Calculated results with some random noise added

Compound  Space group  Case  Theory  Remark  Result
diamond  -  first-neighbour pair formed by N at a site normally held by C and a single Sn atom replacing C  approximate HSE06  -  energy of the 0/-1 transition above the valence band top 3.94 eV
monoclinic HfO2  -  substitutional Ca on the Hf site with Sr on the Hf sublattice as its nearest neighbour  approximate HSE06  -  binding energy (positive if they attract) (Ca_Hf(-2) + Sr_Hf(-2) → Ca_Hf–Sr_Hf(-4)) -0.91 eV
Al2O3  -  N on the O site paired with a O vacancy in the +1 charge state, corundum  approximate r2SCAN  -  kinetic barrier to long-range diffusion (in all three dimensions) 2.17 eV
β-Si3N4  -  titanium in place of one silicon atom beside substitutional silicon on the nitrogen sublattice  approximate HSE06  -  transition level above valence band (+1/0) 2.36 eV
ZrO2  P21/c  migration of interstitial palladium, monoclinic, charge 0  approximate r2SCAN  -  migration barrier (within the (1 0 0) plane) 2.07 eV
Cu2O  -  mobile interstitial Br in charge state +1, cuprite  approximate r2SCAN  The lowest form's or the saddle's largest moves, in the smaller cell and then in HSE06, add up to over 0.8 Å, so HSE06's value is less sure; At the lowest form the closed shell isn't the lowest electronic state; In r2SCAN, at the lowest form, the triplet lies only +0.01 eV from the closed shell before it relaxes, and no path was calculated in it  hopping barrier for long-range diffusion (in all three dimensions) 0.59 eV
HfZrO4  Pc  Y substituting for Hf as a nearest neighbour of Ti on the Hf sublattice, an ordered alloy  approximate HSE06  -  ε(0/-1) referenced to the valence band edge 0.83 eV
quartz (SiO2)  P3221  one S atom in place of a host O atom directly beside a single Li interstitial  approximate HSE06  the host may rearrange around S_O–Li_i(0)  binding energy (positive if they attract) (between neutral defects) 0.1 eV
beta-Ga2O3  C2/m  Mg replacing a Ga atom paired with a S_O substitution  approximate HSE06  Mg_Ga–S_O(+5) has rearranged away from the named sites; Mg_Ga–S_O(+5) may not be converged; S_O(+4) may not be converged; the host may rearrange around S_O(+4)  energy lowering upon pairing, Mg_Ga(+1) + S_O(+4) → Mg_Ga–S_O(+5) 3.31 eV
4H-SiC  -  As on Si's site next to N on C's site  approximate HSE06  -  charge transition level (+2/+1) below the conduction band minimum 1.56 eV
ZnO  P63mc  S substituting O and migrating via a O vacancy [+2], wurtzite  approximate HSE06  -  hopping barrier for long-range diffusion (within the (0 0 1) plane) 1.42 eV
bixbyite In2O3  -  N at a site normally held by O directly beside Zr at a site normally held by In  approximate HSE06  N_O–Zr_In(+5) may not be converged; N_O(+5) may not be converged  binding energy at E_F = the host's own trapped hole's level -1.41 eV